Neural-network predictions for known or invented materials:

formula & space group & method & electron effective mass m* [m₀] \\
\hline
SrTeO$_{3}$·H$_{2}$O & P2$_{1}$/c & ML-r2SCAN+rVV10 & 1.84 \\